Estimates, from a fitted model

Each compound, then its ML-estimated refraction index
H4Pb3C2O11: 2.0
RbNa₂AlF₆ (Fm3̄m, No. 225): 1.4
lithium hexafluorostannate (P4₂/mnm, No. 136): 1.4
CaBr₂O₆: 1.7
Li3PrP2: 3.4
Al₂Co₃Ge₃O₁₂: 1.9
Mg₂SO₄: 1.6
Rb6Ga4Ni2Pt3Cl34: 1.8
Sr₄Si₃SeO₁₃: 1.7
H₄SnO₄: 1.7
K₂Mg₂Mo₃O₁₂: 1.7
Rb₂LiCoCl₅: 1.6